tetragonal In6 Mg3 O8 Se4 (P4bm)
functional: ML-r²SCAN+rVV10
mean electron effective mass: 0.214 electron masses

tetragonal calcium sodium rhodium fluoride CaNaRhF6 (P4_2nm)
functional: ML-r²SCAN
mean electron effective mass: 6.7 electron masses

rhombohedral potassium silver aluminum iodide K2AgAl3I12 (R-3m)
functional: ML-r²SCAN
mean electron effective mass: 0.58 electron masses

monoclinic Er1 Fr1 O7 P2 (P2_1/c)
functional: ML-r²SCAN
mean electron effective mass: 0.48 electron masses

monoclinic C9H11FAg2O5 (P2_1)
functional: ML-r²SCAN+rVV10
mean electron effective mass: 2.63 electron masses

Tl2TiH6 (I4/mmm)
functional: ML-r²SCAN+rVV10
mean electron effective mass: 0.86 electron masses

tetragonal Br4 I2 Rb2 Re1 (I4/m)
functional: ML-r²SCAN+rVV10
mean electron effective mass: 3.3 electron masses

monoclinic iron scandium oxide Fe2ScO4 (Cm)
functional: ML-r²SCAN+U
mean electron effective mass: 6.8 electron masses

CaY2SbO6 (R3)
functional: ML-r²SCAN
mean electron effective mass: 4.5 electron masses

BaAl2TiO6 (C2/c)
functional: ML-r²SCAN
mean electron effective mass: 11.6 electron masses

orthorhombic samarium molybdenum oxide SmMoO3 (Pnma)
functional: ML-r²SCAN+U
mean electron effective mass: 1.48 electron masses

monoclinic Co1 O8 Pb1 S2 (C2/m)
functional: ML-r²SCAN+U
mean electron effective mass: 24.8 electron masses